- Na<sub>6</sub>Sn<sub>2</sub>S<sub>7</sub> [C2/c], V<sub>S</sub>: ML-HSE06 (remark: further charges may be stable) transition level above valence band (0/-1) 2.94 eV
- ZrNb<sub>2</sub>Se<sub>6</sub> [C2/m], (20-1) surface plane: ML-r2SCAN+D4 work function 5.16 eV
- amorphous 51.7SrO·36SiO<sub>2</sub>·12.4Al<sub>2</sub>O<sub>3</sub>: ML-r²SCAN (remark: a learned potential made the glass) formation energy -3.19 eV/atom
- Fe<sub>3</sub>Bi/Al<sub>2</sub>O<sub>3</sub> interface: ML-r²SCAN (remark: a learned potential made the glass) unrelaxed work of separation 0.17 J/m²
- KSmP<sub>2</sub>S<sub>7</sub> [P2<sub>1</sub>/c]: ML-r2SCAN+rVV10 (remark: without LO-TO splitting) top optical phonon 639 cm⁻¹
- Sc<sub>3</sub>Hf<sub>2</sub>Al<sub>3</sub> [Immm]: ML-r²SCAN bulk modulus 88 GPa
- C<sub>6</sub>PtTi<sub>5</sub>O<sub>18</sub> [C2]: ML-r²SCAN energy of formation -2.05 eV per atom
- amorphous 54TiO<sub>2</sub>·40ZrO<sub>2</sub>·6SiO<sub>2</sub>: ML-r2SCAN+rVV10 (remark: a learned potential made the glass) formation energy -3.43 eV/atom